Machine-learning estimates, not calculations

{"formula": "Tl(0001) on SrVO3(110) (cubic perovskite structure)", "xc": "surrogate r2SCAN+rVV10", "remark": "this method has passed no lab check, and failed one on pairs that react", "work of separation W_sep [J m⁻²]": 0.5}
{"formula": "Pm-3m TmAu(110) on P6/mmm NbAu2(10-10)", "xc": "surrogate r2SCAN+rVV10", "work of separation W_sep [J m⁻²]": 3.4}
{"formula": "hexagonal Zn (0001) covered by monoclinic Ir₄Si₅ (001)", "xc": "surrogate r2SCAN+rVV10", "work of separation W_sep [J m⁻²]": 2.3}
{"formula": "Cd (0001) coating on Ru-terminated RuSi (111)", "xc": "surrogate r2SCAN+rVV10", "remark": "this method has passed no lab check, and failed one on pairs that react", "work of separation W_sep [J m⁻²]": 2.2}